Approximate values: calculated results with some random noise added.

For the Al-F pair (Al_Ti–F_O) in rutile TiO2 (No. 136) (remark: sensitive to the host's soft mode), the approximate r2SCAN meta-GGA ΔE relative to the closest pair (lowest found, q = 0, d = 3.56 Å) is about 0.0 eV.
The entry for C on O's site next to F on O's site in HfZrO4 (Pc, an ordered alloy) (remark: the host may rearrange around C_O–F_O(+5)) records the approximate HSE06 hybrid DFT (3+/5+) transition level below the conduction band as about 3.03 eV.
We report the approximate r2SCAN meta-GGA (0 0 1) in-plane migration barrier for interstitial Br diffusion in bulk 2H-WSe2 (singly negative) (remark: r2SCAN's barrier changed by -0.36 eV from the smaller supercell to the larger, so it may not be converged in the cell's size) as about 1.4 eV.
The band offset VBM(In0.6875Ga0.3125As) − VBM(In0.8125Ga0.1875As0.0625P0.9375) that approximate HSE06 + spin-orbit coupling assigns to In0.6875Ga0.3125As/In0.8125Ga0.1875As0.0625P0.9375 on InP(001) is about 0.3 eV.
For a system consisting of an interstitial O atom at the GaAs-on-Ge(001) interface (0.78×10¹⁴ atoms/cm²) (remark: a nearly equal site gives another shift), the approximate r2SCAN meta-GGA E(solute at interface) − E(solute in bulk GaAs) is about -0.6 eV.
System: monolayer lanthanum oxychloride stacked on monolayer HfSeS (remark: this method failed a lab check: barrier for holes); functional: approximate r2SCAN+rVV10 with HSE06 band edges; band offset VBM(HfSeS) − VBM(LaOCl): about 1.4 eV.
